# ML estimates for possibly hypothetical materials (not calculations)

Within ML-r2SCAN+rVV10 shifted to the HSE06 gap, monoclinic Ag1 Br4 Sc1 (space group #12) is found to have an index of refraction n for 589 nm light of 2.14.